Rough figures, taken from calculations and perturbed at random

| compound | space group | case | functional | remark | result |
|---|---|---|---|---|---|
| rhombohedral LaAlO3 | R-3c | Ca atom occupying a La site next to a missing O atom | approximate HSE06 | - | binding energy at E_F = the conduction band's bottom -0.14 eV |
| HfZrO4 | Pc | Ga_Hf-Y_Zr pair, an ordered alloy | approximate HSE06 | Ga_Hf–Y_Zr(-4) can rearrange into a lower defect; some electrons of Ga_Hf–Y_Zr(-4) may be the host's own; the host may rearrange around Ga_Hf–Y_Zr(-4); some electrons of Ga_Hf(-3) may be the host's own; the host may rearrange around Ga_Hf(-3) | binding energy (attraction positive) for Ga_Hf(-3) + Y_Zr(-1) → Ga_Hf–Y_Zr(-4) -0.82 eV |
| β-Ga2O3 | - | tin on the gallium site beside indium replacing a gallium atom | approximate HSE06 | - | energy gain upon In_Ga(0) + Sn_Ga(+1) → In_Ga–Sn_Ga(+1) -0.45 eV |
| HfSiO4 | I41/amd | complex of a F_O substitution and substitutional Si on the Hf sublattice | approximate HSE06 | - | binding energy of the +1 complex 0.98 eV |
| wurtzite AlN | - | Mg_Al-Sc_Al pair | approximate HSE06 | - | pair binding energy for a Fermi level at the valence band's top -0.04 eV |
| B4 ZnO | - | Li-on-Zn substitution and a vacant Zn site on neighbouring sites | approximate HSE06 | Li_Zn probably holds its hole too weakly here | pair binding energy (Li_Zn(-1) + v_Zn(-1) → Li_Zn–v_Zn(-2)) 0.1 eV |
| 4H-SiC | - | nearest-neighbour pair of substitutional Ge on the Si site and the P-on-C substitution | approximate HSE06 | - | binding energy (positive if they attract) (Fermi level at the valence band's top) -0.11 eV |
| α-quartz SiO2 | - | complex of B replacing a Si atom and a Mg_Si substitution | approximate HSE06 | the host may rearrange around Mg_Si(0) | binding energy of the complex formed via B_Si(-1) + Mg_Si(0) → B_Si–Mg_Si(-1) 1.41 eV |
| monoclinic ZrO2 | P21/c | single H interstitial as a nearest neighbour of the Al-on-Zr substitution | approximate HSE06 | - | position of the +1/0 level above the VBM 0.39 eV |
| bixbyite In2O3 | - | W_In substitution | approximate HSE06 | at or just beyond a band edge in HSE06 | transition level above valence band (+3/+2) 2.3 eV |
| Cu2O | Pn-3m | Hf(i) with charge +2, cuprite | approximate r2SCAN | At the lowest form or the saddle a carrier is only weakly bound, and spreads over much of the supercell; The lowest form's or the saddle's largest moves, in the smaller cell and then in HSE06, add up to over 0.8 Å, so HSE06's value is less sure; At the highest saddle the closed shell isn't the lowest electronic state | migration barrier (in all three dimensions) 0.67 eV |
| SrTiO3 | - | +1 state of the Cl interstitial, tetragonal | approximate HSE06 | - | migration energy (in all three dimensions) 1.36 eV |
| wurtzite GaN | - | interstitial N paired with one As atom in place of a host N atom at nearest-neighbour distance | approximate HSE06 | As_N–N_i(+3) has rearranged away from the named sites | +3/+1 level relative to the VBM 1.35 eV |
| 2H-WS2 | - | nearest-neighbour pair of the S monovacancy and C substituting for S | approximate HSE06 | - | binding energy of the neutral pair 1.46 eV |
| C-type Sc2O3 | - | Al replacing a Sc atom | approximate HSE06 | - | E(+1/0) − E_VBM 0.62 eV |
| GaP | - | interstitially diffusing In with charge +1, zinc-blende | approximate HSE06 | - | migration energy (in all three dimensions) 1.33 eV |
| zircon (ZrSiO4) | - | lanthanum substituting for zirconium paired with a N_O substitution | approximate HSE06 | - | transition level above valence band (0/-1) 1.69 eV |
| diamond-cubic Ge | Fd-3m | substitutional In on the Ge sublattice paired with S substituting for Ge | approximate HSE06 | - | complex binding energy for total charge 0 1.14 eV |
| C | Fd-3m | In_C + V_C complex with charge +1, diamond-cubic | approximate HSE06 | At the highest saddle the closed shell isn't the lowest electronic state | kinetic barrier to long-range diffusion (in all three dimensions) 11.21 eV |
| monoclinic HfO2 | P21/c | nearest-neighbour pair of the S-on-O substitution and one Y atom in place of a host Hf atom | approximate HSE06 | the host may rearrange around S_O–Y_Hf(+5); S_O–Y_Hf(+5) may not be converged; a level of S_O–Y_Hf may be missing | (+5/+3) level measured from the valence band maximum 1.71 eV |
| fcc Ir | - | C_i | approximate r2SCAN | - | migration enthalpy (in all three dimensions) 1.94 eV |
| orthorhombic Si2N2O | - | nearest-neighbor pair of P at a Si site and B on the Si site | approximate HSE06 | some electrons of B_Si–P_Si(-4) may be the host's own; B_Si–P_Si(-4) may not be converged; the host may rearrange around B_Si–P_Si(-4); some electrons of P_Si(-3) may be the host's own | binding energy evaluated at the conduction band's bottom -1.42 eV |
| bulk 2H-MoS2 | - | F_S-Re_Mo complex | approximate HSE06 | the donor level of Re_Mo is probably too deep | pair binding energy at total charge 0 0.67 eV |
| SiGe | F-43m | migration of interstitial calcium, ordered zinc-blende, charge +2 | approximate r2SCAN | - | migration enthalpy (in all three dimensions) 1.55 eV |
| alpha-Al2O3 | - | Hf_Al-V_O complex | approximate HSE06 | - | +3/+2 ionization level above the VBM 2.87 eV |
| diamond cubic Si | Fd-3m | one P atom in place of a host Si atom with P occupying one Si site as its nearest neighbour | approximate HSE06 | - | binding energy (positive if they attract) (P_Si(+1) + P_Si(+1) + e⁻ → P_Si–P_Si(+1)) -0.13 eV |
| zinc-blende ZnS | - | interstitial F atom in the -1 charge state | approximate r2SCAN | - | migration barrier (in all three dimensions) 1.78 eV |
| hexagonal BN | - | N_B-N_B complex | approximate HSE06 | the host may rearrange around N_B–N_B(-1); the host may rearrange around N_B(-1) | equilibrium binding energy at the conduction band's bottom 0.25 eV |
| MgO | - | As atom at an interstitial site [-1], rock-salt | approximate r2SCAN | - | hopping barrier for long-range diffusion (in all three dimensions) 1.03 eV |
| beta-Si3N4 | P63/m | Mg atom occupying a Si site beside a C_Si substitution | approximate HSE06 | - | location of ε(0/-1) above the valence band edge 1.98 eV |
| hexagonal La2O3 | P-3m1 | zirconium substituting for lanthanum beside a germanium atom occupying a lanthanum site | approximate HSE06 | the host may rearrange around Ge_La–Zr_La(+3) | binding energy of the pair in charge state +3 0.8 eV |
| zinc-blende GaAs | F-43m | Ga atom occupying an As site beside Ga replacing an As atom | approximate HSE06 | - | equilibrium binding energy at the valence band's top 0.71 eV |